These calculated values have been blurred a little, so none is exact

* α-Al2O3, F substituting for O paired with Hf on the Al site: approximate HSE06 binding energy for F_O(+1) + Hf_Al(+1) → F_O–Hf_Al(+2) -0.32 eV
* silicon, vacant Si site in the first coordination shell of B occupying one Si site: approximate HSE06 ε(0/-1) referenced to the valence band edge 0.97 eV
* low quartz (SiO2), As on Si's site next to a vacancy of Si: approximate HSE06 (remark: As_Si–v_Si(+1) may not be converged) +1/0 level, VBM-referenced 3.1 eV
* monoclinic HfO2 [P21/c], Al_Hf-Sr_Hf complex: approximate HSE06 (remark: the host may rearrange around Al_Hf–Sr_Hf(0); the host may rearrange around Sr_Hf(0)) binding energy (positive if they attract) (between neutral defects) 2.03 eV
* HfZrO4 [Pc], C-on-O substitution directly beside the Ti_Hf substitutional defect, an ordered alloy: approximate HSE06 binding energy (positive if they attract) (C_O(+2) + Ti_Hf(0) → C_O–Ti_Hf(+2)) 1.61 eV